AgLi₃SrB₆O₁₂ (R3̄, no. 148), (011̄2) surface plane, from the bulk band edges; ML-r2SCAN meta-GGA; E_vac − E_VBM 5.58 eV
BaMg₈Zn₃S₁₂ (P1, no. 1), (001) surface plane; ML-r2SCAN meta-GGA; specific surface energy 0.55 J m⁻²
CoNi₇Ge₈ (P1̄, no. 2); ML-DFT (PBEsol); heat of formation -0.32 eV/atom
scandium pyrosilicate (P2₁/c, no. 14); ML-r2SCAN meta-GGA (remark: without LO-TO splitting); top zone-centre optical mode 1146 cm⁻¹